Estimates from a network trained on simulations for materials that may not exist:

antimony (space group R3̄m, No. 166), isolated S solute atom | ML-r²SCAN+rVV10 | solution energy relative to the elemental solute: 0.23 eV